Estimated by a model fitted to DFT

Task: estimate the estimated r2SCAN+rVV10 result for Pm-3m NbRh3 (111)/I-4 InPS4 (100) (remark: this method failed a lab check: work of separation).
Answer: separation work 1.96 J/m²

Q: What does estimated r2SCAN+rVV10 give for Fm-3m Ag (100)/I-42d CuAlTe2 (103) (remark: this method failed a lab check: work of separation)?
A: The separation work is 1.07 J/m².

Task: estimate the estimated r2SCAN+rVV10 result for I4/mmm Pa (110)/Pmc2_1 InGaN2 (010) [wurtzite (10-10)] (remark: this method failed a lab check: work of separation).
Answer: separation work 3.89 J/m²

Q: What does estimated r2SCAN+rVV10 give for I4_1/amd MoB (001)/Cmcm HfGe2 (021)?
A: The separation work is 2.47 J/m².

Q: What does estimated r2SCAN+rVV10 give for P-6m2 TaN(10-11) on Fm-3m NdSe(100)?
A: The separation work is 2.12 J/m².

Q: What does estimated r2SCAN+rVV10 give for Cmc2_1 Sr2Nb2O7 (010)/Pnma SrH2 (100)?
A: The separation work is 0.81 J/m².

Task: estimate the estimated r2SCAN+rVV10 result for Fm-3m Rb2O (110)/P4_2/mnm SnO2 (100).
Answer: separation work 0.97 J/m²

Q: What does estimated r2SCAN+rVV10 give for I4/m Ba2CaWO6 (112)/C2/m SrBi2O4 (100)?
A: The separation work is 0.61 J/m².

Task: estimate the estimated r2SCAN+rVV10 result for Pnma NiGe(001) on P21/m Nb2Se3(10-1).
Answer: separation work 0.93 J/m²

Q: What does estimated r2SCAN+rVV10 give for R-3m Bi (0001)/F-43m SiC (110) (remark: this method failed a lab check: work of separation)?
A: The separation work is 1.08 J/m².

Task: estimate the estimated r2SCAN+rVV10 result for a film of Al (111) on SnO2 (100) (remark: this method failed a lab check: a work of adhesion's change between two substrates).
Answer: ideal work of separation (W_sep) 3.29 J/m²

Task: estimate the estimated r2SCAN+rVV10 result for F-43m AlAs (100)/I4/mmm Ca2ZnN2 (001).
Answer: separation work 1.51 J/m²

Q: What does estimated r2SCAN+rVV10 give for Im-3m Mo(111) on I4/mmm Bi2O2Se(103) (remark: this method failed a lab check: work of separation)?
A: The separation work is 2.28 J/m².

Task: estimate the estimated r2SCAN+rVV10 result for P6_3/mmc Al5C3N (0001)/P6_3/m AcCl3 (10-10).
Answer: separation work 0.22 J/m²

Task: estimate the estimated r2SCAN+rVV10 result for Fd-3m NdMg2(111) on P63/mmc Ti2InN(0001).
Answer: separation work 2.91 J/m²

Task: estimate the estimated r2SCAN+rVV10 result for P-3m1 ZrTe2 (0001)/I4/mcm KInTe2 (110) (remark: this method failed a lab check: work of separation).
Answer: separation work 0.23 J/m²

Task: estimate the estimated r2SCAN+rVV10 result for P6_3/mmc Hf (10-11)/Fm-3m BaS (100) (remark: this method failed a lab check: work of separation).
Answer: separation work 1.11 J/m²

Q: What does estimated r2SCAN+rVV10 give for Fm-3m YB12(111) on Fm-3m YH2(110)?
A: The separation work is 2.65 J/m².

Task: estimate the estimated r2SCAN+rVV10 result for Pm-3m VTc (111)/P6_3/mmc SrAgP (10-12) (remark: this method failed a lab check: work of separation).
Answer: separation work 2.41 J/m²

Task: estimate the estimated r2SCAN+rVV10 result for Fm-3m Li3Sb (100)/R-3m Ba2PCl (10-14).
Answer: separation work 0.96 J/m²

Q: What does estimated r2SCAN+rVV10 give for Fm-3m Rh2P (100)/I-42d CuBSe2 (101) (remark: this method failed a lab check: work of separation)?
A: The separation work is 2.16 J/m².

Task: estimate the estimated r2SCAN+rVV10 result for I4/mcm CuAl2(211) on Fm-3m Rh(111).
Answer: separation work 4.64 J/m²

Q: What does estimated r2SCAN+rVV10 give for P4_2/mnm MoO2 (001)/R-3m B (01-12) (remark: this method failed a lab check: work of separation)?
A: The separation work is 4.02 J/m².

Task: estimate the estimated r2SCAN+rVV10 result for P6/mmm HfB2(10-11) on Fm-3m K2Pt(111) (remark: this method failed a lab check: work of separation).
Answer: separation work 1.63 J/m²